# A fitted model's guesses for possibly hypothetical materials

* Tb(SeO<sub>3</sub>)Br [No. 62]: ML-r²SCAN static relative permittivity 8.5
* Ca<sub>2</sub>HfMn<sub>2</sub>Fe<sub>2</sub>O<sub>10</sub> [No. 4]: ML-r2SCAN+U and HSE06 static relative permittivity 19.4
* NaReO4 [P-1]: ML-r2SCANh static relative permittivity 5.03
* OsSi<sub>4</sub>P<sub>4</sub> [No. 1]: ML-r2SCAN and r2SCAN+rVV10 static relative permittivity 15.5
* CaBeSi<sub>2</sub>As<sub>4</sub> [No. 82]: ML-r2SCAN and r2SCAN+rVV10 static relative permittivity 14.7
* RaHfS<sub>3</sub> [No. 140]: ML-r2SCAN and r2SCAN+rVV10 static relative permittivity 53.7
* CsCrNb<sub>2</sub>O<sub>7</sub> [No. 13]: ML-r2SCAN+U and HSE06 static relative permittivity 15.6
* Rb<sub>2</sub>HgSiS<sub>4</sub> [No. 31]: ML-r²SCAN static relative permittivity 9.2
* Ge<sub>28</sub>B<sub>4</sub>C<sub>31</sub> [No. 215]: ML-r²SCAN static relative permittivity 10.8
* BiTaTe<sub>4</sub> [No. 52]: ML-r2SCANh static relative permittivity 37.1
* Rb2Na2OsPdO6 [P1]: ML-PBEsol+U static relative permittivity 9.1
* MoW<sub>7</sub>I<sub>32</sub>O<sub>8</sub> [No. 19]: ML-r2SCAN and r2SCAN+rVV10 static relative permittivity 9.6
* Sr<sub>2</sub>LaSbO<sub>6</sub> [No. 12]: ML-r²SCAN static relative permittivity 19.2
* ScCuN<sub>2</sub> [No. 166]: ML-r²SCAN static relative permittivity 46.4
* Mg3GeO5 [P63mc]: ML-r²SCAN static relative permittivity 9.4
* SrCoOS [No. 186]: ML-r2SCAN and HSE06 static relative permittivity 9.0